All values below are estimates from a machine-learned model of what the named method would give, not calculations or measurements. Some random noise has been added.

For interstitial Zr and an extra Al atom between lattice sites in adjacent positions in the InGaAs2 lattice, we find the surrogate HSE06 neutral binding energy (referenced to the two isolated neutral defects, positive if pairing is favoured) to be about 0.5 eV.
Result for one Co atom in an interstitial position attached to the SnV cluster in silicon, surrogate HSE06 level, attachment energy (one extra neutral interstitial joining a neutral cluster, positive if bound): 3.4 eV.
The value we adopt for the surrogate r2SCAN relaxed work of separation (cost per unit area of detaching the film, with the impurity on the more favourable face) of Cd(0001) deposited over an amount of B equivalent to 3/4 ML on β-gallia-type Al2O3(100) (remark: not checked against measurements) is 0.1 J/m².
Next is the Co interstitial and Pt on the Sc sublattice side by side in Sc2O3 (Ia-3) (remark: all defects neutral), where surrogate HSE06 puts the pairwise binding energy at 2.19 eV.
Surrogate HSE06 puts the trap binding energy (last interstitial only, all species neutral, positive if trapped) for the Cu interstitial attached to a complex of one vacancy and three P on adjoining lattice sites in Si at about 3.8 eV.
